Surrogate-model predictions for possibly hypothetical materials (not first-principles results):

tetragonal Sr<sub>6</sub>Ca<sub>2</sub>Si<sub>16</sub>Pd<sub>13</sub>Pt<sub>3</sub> (P-4m2); ML-r2SCAN; DOS at E<sub>F</sub>: 0.41 per eV per atom
monoclinic ZrZnInGe<sub>4</sub>Pt<sub>11</sub> (Cm); ML-r2SCAN; bulk modulus (K): 183 GPa